Estimates for ideal, clean interfaces

Q: What does ML-estimated r2SCAN+rVV10 give for Fm-3m HfB12(110) on R3c Ag3AsSe3(11-20) (remark: this method failed a lab check: work of separation)?
A: The interface separation energy is 2 J m⁻².

Q: What does ML-estimated r2SCAN+rVV10 give for the Fm-3m KCl(100)/F-43m BeS(100) interface?
A: The interface separation energy is 0.58 J m⁻².

Q: What does ML-estimated r2SCAN+rVV10 give for the P6_3/mmc Ti2InN(0001)/P6_3/mmc CrSb(10-10) interface?
A: The interface separation energy is 3.1 J m⁻².

Q: What does ML-estimated r2SCAN+rVV10 give for R-3m PdCoO2(01-12) on Fm-3m Ca(110)?
A: The interface separation energy is 2.76 J m⁻².

Q: What does ML-estimated r2SCAN+rVV10 give for the Pm-3m SmRh(111)/P-3m1 Ag2BaS2(10-11) interface (remark: this method failed a lab check: work of separation)?
A: The interface separation energy is 1.72 J m⁻².

Task: estimate the ML-estimated r2SCAN+rVV10 result for Fm-3m Pd(100) on Im-3m K(111).
Answer: interface separation energy 1.53 J m⁻²

Task: estimate the ML-estimated r2SCAN+rVV10 result for the Pm-3m BaSnO3(100)/R-3m RbErS2(0001) interface.
Answer: interface separation energy 0.53 J m⁻²

Q: What does ML-estimated r2SCAN+rVV10 give for the P4/nmm AgLaOS(102)/P4/nmm NdSF(001) interface?
A: The interface separation energy is 1.2 J m⁻².

Q: What does ML-estimated r2SCAN+rVV10 give for I4/mcm TiSb2(112) on I41/amd Mo2N(101)?
A: The interface separation energy is 3.12 J m⁻².

Q: What does ML-estimated r2SCAN+rVV10 give for the Pm-3m TmAu(100)/Fm-3m GeTe(100) interface (remark: this method failed a lab check: work of separation)?
A: The interface separation energy is 2.22 J m⁻².

Task: estimate the ML-estimated r2SCAN+rVV10 result for the P6_3/mcm Ti5Si3(0001)/P-3m1 Er2O2Se(0001) interface (remark: this method failed a lab check: work of separation).
Answer: interface separation energy 2 J m⁻²

Q: What does ML-estimated r2SCAN+rVV10 give for the Fm-3m LaH2(111)/Pm-3n Nb3Ge(111) interface?
A: The interface separation energy is 2.46 J m⁻².

Q: What does ML-estimated r2SCAN+rVV10 give for La(001) on top of TiC(110) (remark: this method has passed no lab check, and failed one on pairs that react)?
A: The work of interfacial separation per unit area is 3.29 J m⁻².

Task: estimate the ML-estimated r2SCAN+rVV10 result for the P2_1/c Bi2O3(010)/R-3m CuInO2(01-12) interface.
Answer: interface separation energy 0.56 J m⁻²

Task: estimate the ML-estimated r2SCAN+rVV10 result for the Pm-3m TaIr3(111)/Fm-3m Co2MnAl(110) interface.
Answer: interface separation energy 4.89 J m⁻²

Task: estimate the ML-estimated r2SCAN+rVV10 result for P6/mmm ZrB2(0001) on Pmmm KAuO2(010) (remark: this method failed a lab check: work of separation).
Answer: interface separation energy 0.54 J m⁻²

Task: estimate the ML-estimated r2SCAN+rVV10 result for the I4/mmm VNi3(101)/P6/mmm YGa2(10-11) interface.
Answer: interface separation energy 3.77 J m⁻²

Task: estimate the ML-estimated r2SCAN+rVV10 result for P63mc ZnO(0001)B on Fm-3m CeO2(111).
Answer: interface separation energy 1.68 J m⁻²

Q: What does ML-estimated r2SCAN+rVV10 give for the Fm-3m LaSb(100)/P4_2/mcm AgTaF6(001) interface (remark: this method failed a lab check: work of separation)?
A: The interface separation energy is 1.01 J m⁻².

Task: estimate the ML-estimated r2SCAN+rVV10 result for Sc(0001) on V2C(111) (ζ-Fe2N structure) (remark: this method has passed no lab check, and failed one on pairs that react).
Answer: work of interfacial separation per unit area 3.6 J m⁻²

Task: estimate the ML-estimated r2SCAN+rVV10 result for the R-3m Ti8C5(01-15)/P6_3/mmc Ti2AlN(0001) interface.
Answer: interface separation energy 3.17 J m⁻²

Task: estimate the ML-estimated r2SCAN+rVV10 result for P63/mmc Ru(10-10) on Cmcm ZrSi2(021).
Answer: interface separation energy 4.68 J m⁻²

Task: estimate the ML-estimated r2SCAN+rVV10 result for Fd-3m LaPt2(111) on Pm-3m RuAl(111).
Answer: interface separation energy 3.79 J m⁻²

Task: estimate the ML-estimated r2SCAN+rVV10 result for Pm-3m ScPt3(111) on P-3m1 MgO2H2(0001) (remark: this method failed a lab check: work of separation).
Answer: interface separation energy 0.99 J m⁻²

Task: estimate the ML-estimated r2SCAN+rVV10 result for the Fm-3m Cs2PbCl6(111)/Pmn2_1 Cu3PSe4(010) interface.
Answer: interface separation energy 0.32 J m⁻²

Q: What does ML-estimated r2SCAN+rVV10 give for the Fm-3m LaH2(110)/Fm-3m LuN(100) interface (remark: this method failed a lab check: work of separation)?
A: The interface separation energy is 1.07 J m⁻².

Task: estimate the ML-estimated r2SCAN+rVV10 result for CoAl(110) on top of HfSiO4(101) (remark: this method failed a lab check: a work of adhesion's change between two substrates).
Answer: work of interfacial separation per unit area 1.28 J m⁻²

Task: estimate the ML-estimated r2SCAN+rVV10 result for the P-6m2 ZrTe(11-20)/R-3 SbI3(0001) interface (remark: this method failed a lab check: work of separation).
Answer: interface separation energy 1.14 J m⁻²

Q: What does ML-estimated r2SCAN+rVV10 give for Fm-3m Ni(111) on P6/mmm YSi2(10-10)?
A: The interface separation energy is 3.47 J m⁻².

Task: estimate the ML-estimated r2SCAN+rVV10 result for Pt(111) on top of NiSi(210) (remark: this method has passed no lab check, and failed one on pairs that react).
Answer: work of interfacial separation per unit area 3.96 J m⁻²

Q: What does ML-estimated r2SCAN+rVV10 give for the Fm-3m NbC(100)/Fm-3m KBr(110) interface (remark: this method failed a lab check: work of separation)?
A: The interface separation energy is 0.43 J m⁻².

Q: What does ML-estimated r2SCAN+rVV10 give for Pnnm CuSe2(101) on Cmcm V2B3(010)?
A: The interface separation energy is 3.65 J m⁻².